Surrogate-model predictions

{"formula": "h-BN", "sg": "P63/mmc", "case": "substitutional Be impurity at the B site complexed with interstitial K", "xc": "ML-hybrid DFT (HSE06)", "remark": "shallow levels aren't counted", "transition level above valence band (+1/0) [eV]": 0.11}
{"formula": "InGaZnO4", "sg": "P2/m", "case": "substitutional Sr impurity at the In site complexed with a substitutional W impurity at the In site, long-range-ordered alloy", "xc": "ML-predicted hybrid DFT (HSE06)", "binding energy (positive if they attract) (Fermi level at the valence band's top) [eV]": 0.54}